Estimates from a network trained on simulations for materials that may not exist (not simulated directly).

At the ML-r2SCAN with HSE06's shift level, Se₅₆Ti₂₃Ge₂₁ glass (remark: a learned potential made the glass; this method failed a lab check) shows a predicted Tauc-plot optical bandgap of 1.5 eV.
At the ML-r2SCAN+rVV10 with HSE06 band edges level, the Cd (0001)–KMgF₃ (110) interface shows an n-type Schottky barrier of 3.1 eV.
According to ML-r2SCAN+rVV10, Zn3Fe2SiS8 (P21) (temperature: 300) has a directionally averaged lattice thermal conductivity κl at 300 K for a monoisotopic composition (Peierls–Boltzmann equation, r2SCAN) of 7 W/mK.
At the ML-r2SCAN+rVV10 level, the Au_Bi + Bi_Au antisite pair in Cs₁₀InBi₄Au (P2₁/c) (charge: 0) shows a swap energy ΔE_swap for two nearby atoms of 0.5 eV.